Estimates for ideal, clean interfaces

compound; method; remark; work of separation [J/m2]
tetragonal Ti₂N(110)/tetragonal HfGeO₄(112) interface; ML-predicted r2SCAN+rVV10; this method failed a lab check: work of separation; 3.6